Surrogate-model predictions

surrogate hybrid DFT (HSE06) gives a complex of Nb incorporated on the Hf sublattice and an interstitial vanadium atom in monoclinic hafnia a binding energy Eb ((Nb_Hf–vanadiumᵢ)⁻ formed from Nb_Hf⁻ + vanadiumᵢ⁰, isolated defects minus complex) of 0.63 eV.
ML-hybrid DFT (HSE06) predicts that a complex of Al incorporated on the Ga sublattice and P incorporated on the Ga sublattice in IGZO (P2/m, No. 10) (atomically ordered alloy) has a binding energy Eb ((Al_Ga–P_Ga)²⁺ formed from Al_Ga⁰ + P_Ga²⁺, isolated defects minus complex) of 0.07 eV.
surrogate hybrid DFT (HSE06) gives Mn on Zn's site next to Y on Zn's site in zinc-blende ZnS (F-43m) a binding energy Eb (p-type limit, EF = Ev, isolated defects minus complex) of -0.19 eV.
estimated hybrid DFT (HSE06) predicts that a complex of B incorporated on the Ga sublattice and Hf incorporated on the Ga sublattice in gallium nitride has a binding energy Eb (neutral defects, isolated defects minus complex) of 0.16 eV.
ML-DFT (r2SCAN) gives the O–vacancy pair moving on the Ru sublattice in ruthenium a migration barrier of 1.48 eV.
ML-hybrid DFT (HSE06) predicts that a complex of P incorporated on the Hf sublattice and Se incorporated on the O sublattice in hafnium silicate (I4₁/amd, No. 141) has a binding energy Eb ((P_Hf–Se_O)⁵⁻ formed from P_Hf³⁻ + Se_O²⁻, isolated defects minus complex) of 1.13 eV.
ML-hybrid DFT (HSE06) predicts that vanadium migration by the interstitial mechanism in C (Fd-3m) (diamond-cubic, charge +2) has a migration barrier of 2.35 eV.
surrogate hybrid DFT (HSE06) gives a complex of Ca incorporated on the Sn sublattice and an interstitial K atom in rutile tin dioxide a binding energy Eb (EF = Ev + Eg/2, isolated defects minus complex) of 1.2 eV.